AuAl2(111)/1L-Sb2Te3 contact / ML-r²SCAN+rVV10 with HSE06 band edges (remark: this method failed a lab check) / n-type barrier height -0.4 eV
Gd2Hg2O5 (P21/c), Hg_Gd + Gd_Hg antisite pair, charge: 0 / ML-DFT (r2SCAN) / total energy change on exchanging the positions of two nearby atoms 1.5 eV
Ni9ZrSc2 (R-3m), (12-32) surface / ML-DFT-LDA / E_vac − E_F 4.4 eV
amorphous Te–Si–Ti–Al–O (22.8 at.% Te, 7 at.% Si, 2.3 at.% Ti, 1.3 at.% Al and 66.4 at.% O) / ML-r²SCAN with HSE06's shift (remark: a learned potential made the glass; this method failed a lab check) / estimated Tauc gap 3.7 eV